ML estimates for possibly hypothetical materials (not simulated directly)

| formula | symmetry | system | theory | remark | result |
|---|---|---|---|---|---|
| a-Si0.6Hf0.4O1.71N0.19–Si interface | - | - | ML-r2SCAN with hybrid band edges | a learned potential made the glass; this method failed a lab check | ΔE_c (barrier for electrons) 2.00 eV |
| ZnMnGa4S8 | C2 | neutral S-site vacancy, S-rich conditions | ML-DFT (r2SCAN) | - | E_f 2.77 eV |
| Rb2PbUO6 | C2/m | (510) facet, from the bulk band edges | ML-hybrid DFT (HSE06) | - | VBM depth below vacuum 6.91 eV |
| Cs4CrSe4 | P4_2/nmc | (110) facet | ML-r2SCAN+rVV10 | - | VBM depth below vacuum 3.21 eV |
| Ga2AlP3 | Cmc2_1 | - | ML-HSEsol | - | estimated energy band gap 2.34 eV |
| LaMg4Ge2 | P4_2/mnm | - | ML-DFT (r2SCAN) | - | plasma energy ħω_p 3.17 eV |
| Ca2PdGa | Amm2 | - | ML-r2SCAN+rVV10 | - | K_0 44.8 GPa |
| CsInO2 | R-3m | (10-14) facet | ML-DFT (r2SCAN) | - | VBM depth below vacuum 3.70 eV |